Neural-network predictions for known or invented materials (not first-principles results).

We ran ML-r²SCAN on a-Mg-Si-B-O-N (cation ratio Mg:Si:B = 49:45:6, N/(N+O) = 0.45) (remark: a learned potential made the glass) and found that its static relative permittivity εr is 8.9. When a-Ba-Ge-Si-O-N (cation ratio Ba:Ge:Si = 61:24:15, N/(N+O) = 0.13) is calculated with ML-r²SCAN (remark: a learned potential made the glass), the static relative permittivity εr is 14.1. When a-Pb0.55Hf0.29Si0.16Ox is calculated with ML-r²SCAN (remark: a learned potential made the glass), the static relative permittivity εr is 18.3. We ran ML-r²SCAN on a-Ti–As–Te (22 at.% Ti, 35 at.% As and 43 at.% Te) (remark: a learned potential made the glass) and found that its static relative permittivity εr is 23.8.